Rough figures, taken from calculations and perturbed at random

## 2H-MoS2 (space group P63/mmc), F on S's site next to F on S's site
approximate hybrid DFT (HSE06) results
acceptor level (0/1−) above E_v: 0.94 eV

## cuprite Cu₂O (space group No. 224), diffusion of interstitial molybdenum, 2+ charge state
approximate DFT (r2SCAN) results
remark: The search reached its limit of time before it had tried every likely hop, so a lower path is likelier than usual
3D migration barrier: 1.31 eV

## GaN (space group P63mc), As migration by the interstitial mechanism, wurtzite, charge +3
approximate hybrid DFT (HSE06) results
E_m in the (0 0 1) plane: 1.16 eV

## monoclinic HfO₂ (space group No. 14), Y_{Hf}–In_{Hf} pair
approximate hybrid DFT (HSE06) results
remark: the host may rearrange around In_Hf–Y_Hf(0)
association energy (energy released on pairing) for neutral defects: 1.11 eV

## bixbyite Sc₂O₃, N_{O}–F_{O} pair
approximate hybrid DFT (HSE06) results
remark: the host may rearrange around F_O–N_O(+5)
association energy (energy released on pairing) for F_{O}• + N_{O}•••• ⇌ (F_{O}-N_{O})•••••: -1.14 eV

## diamond cubic Si, Liᵢ–V_{Si} pair
approximate hybrid DFT (HSE06) results
remark: the atom fills the vacancy
association energy (energy released on pairing) for Fermi level in the middle of the gap: 0.47 eV

## zinc blende GaP, Hᵢ–Si_{Ga} pair
approximate hybrid DFT (HSE06) results
association energy (energy released on pairing) for neutral defects: 2.28 eV

## cubic BAs (space group No. 216), Si_{B}–As_{B} pair
approximate hybrid DFT (HSE06) results
acceptor level (0/1−) above E_v: 0.91 eV

## monoclinic ZrO₂ (space group No. 14), V_{O}–Sc_{Zr} pair
approximate hybrid DFT (HSE06) results
association energy (energy released on pairing) for neutral defects: 4.13 eV

## alpha-quartz SiO2 (space group P3221), As on Si's site next to S on O's site
approximate hybrid DFT (HSE06) results
acceptor level (0/1−) above E_v: 4.12 eV

## rock salt MgO, V_{O}–V_{O} pair
approximate hybrid DFT (HSE06) results
double donor level (2+/1+) above E_v: 3.4 eV

## zinc blende CdTe, As_{Te}–As_{Te} pair
approximate hybrid DFT (HSE06) results
remark: a lower state of As_Te–As_Te(-1) may be missing
double acceptor level (1−/2−) above E_v: 0.7 eV

## tetragonal ZrSiO₄ (space group No. 141), P_{Si}–N_{O} pair
approximate hybrid DFT (HSE06) results
remark: N_O–P_Si(+6) may not be converged; N_O(+5) can rearrange into a lower defect; N_O(+5) may not be converged; the host may rearrange around N_O(+5)
association energy (energy released on pairing) for N_{O}••••• + P_{Si}• ⇌ (N_{O}-P_{Si})••••••: -2.11 eV

## GaAs (space group F-43m), Zn migration by the interstitial mechanism, zinc-blende, charge 0
approximate DFT (r2SCAN) results
3D migration barrier: 1.55 eV

## cubic ZnS, Hᵢ–Ag_{Zn} pair
approximate hybrid DFT (HSE06) results
transition level (0/2−) above E_v: 2.67 eV

## wurtzite AlN (space group No. 186), Li_{Al}–B_{Al} pair
approximate hybrid DFT (HSE06) results
association energy (energy released on pairing) for Fermi level in the middle of the gap: 0.11 eV

## 4H-SiC (space group No. 186), Al_{Si}–Al_{Si} pair
approximate hybrid DFT (HSE06) results
association energy (energy released on pairing) for neutral defects: -0.24 eV

## monoclinic ordered Hf₀.₅Zr₀.₅O₂ (space group No. 7), Ta_{Hf}–La_{Hf} pair, long-range-ordered alloy
approximate hybrid DFT (HSE06) results
remark: the host may rearrange around La_Hf–Ta_Hf(+2)
double donor level (2+/1+) below E_c: 4.77 eV

## monoclinic ZnGaInO₄ (space group No. 10), V_{In}–Zn_{Ga} pair, long-range-ordered alloy
approximate hybrid DFT (HSE06) results
remark: Zn_Ga–v_In(-4) can rearrange into a lower defect; Zn_Ga–v_In(-4) may not be converged; Zn_Ga–v_In can rearrange into a lower defect
association energy (energy released on pairing) for Fermi level at the conduction band minimum: -0.6 eV

## β-Ga₂O₃, Zn_{Ga}–N_{O} pair
approximate hybrid DFT (HSE06) results
remark: N_O–Zn_Ga(+6) is lower with its parts further apart; N_O–Zn_Ga(+6) may not be converged; the host may rearrange around N_O–Zn_Ga(+4)
transition level (6+/4+) below E_c: 3.76 eV

## tungstenite (WS₂) (space group No. 194), V_{S}–O_{S} pair
approximate hybrid DFT (HSE06) results
association energy (energy released on pairing) for Fermi level at the valence band maximum: 0.08 eV

## wurtzite ZnO (space group No. 186), V_{Zn}-mediated Ca_{Zn} diffusion, 2- charge state
approximate DFT (r2SCAN) results
E_m in the (0 0 1) plane: 1.56 eV

## diamond-cubic Ge (space group No. 227), diffusion of interstitial lithium, 1+ charge state
approximate hybrid DFT (HSE06) results
3D migration barrier: 0.43 eV

## C (space group Fd-3m), S migration by the interstitial mechanism, diamond-cubic, charge 0
approximate hybrid DFT (HSE06) results
3D migration barrier: 3.8 eV

## h-BN (space group No. 194), B_{N}–Al_{B} pair
approximate hybrid DFT (HSE06) results
remark: Al_B–B_N(+3) may not be converged; B_N(+1) may not be converged
association energy (energy released on pairing) for Al_{B}× + B_{N}• + 2 h⁺ ⇌ (Al_{B}-B_{N})•••: 3.06 eV

## zinc blende ZnSe (space group No. 216), diffusion of interstitial germanium, 2+ charge state
approximate hybrid DFT (HSE06) results
3D migration barrier: 1.19 eV

## zinc blende Si₀.₅Ge₀.₅, V_{Ge}–B_{Ge} pair, long-range-ordered alloy
approximate hybrid DFT (HSE06) results
remark: B_Ge–v_Ge(+1) can rearrange into a lower defect; B_Ge–v_Ge(0) can rearrange into a lower defect; at or just beyond a band edge in HSE06
donor level (1+/0) above E_v: 0.28 eV

## β-Si₃N₄ (space group No. 176), V_{Si}–P_{Si} pair
approximate hybrid DFT (HSE06) results
remark: the host may rearrange around P_Si–v_Si(0); the host may rearrange around P_Si–v_Si(-1); P_Si–v_Si can rearrange into a lower defect
acceptor level (0/1−) above E_v: 1.81 eV

## Al2O3 (space group R-3c), Ga migration by the interstitial mechanism, corundum, charge +1
approximate DFT (r2SCAN) results
3D migration barrier: 1.94 eV

## rhombohedral AlLaO₃, V_{La}–N_{O} pair
approximate hybrid DFT (HSE06) results
association energy (energy released on pairing) for Fermi level at the conduction band minimum: -0.66 eV

## BeO (space group P63mc), N migration by the interstitial mechanism, wurtzite, charge -1
approximate DFT (r2SCAN) results
3D migration barrier: 1.42 eV

## bixbyite In₂O₃, V_{In}–Zn_{In} pair
approximate hybrid DFT (HSE06) results
remark: the host may rearrange around Zn_In–v_In(0); the host may rearrange around v_In(+1)
association energy (energy released on pairing) for Zn_{In}′ + V_{In}• ⇌ (Zn_{In}-V_{In})×: 0.92 eV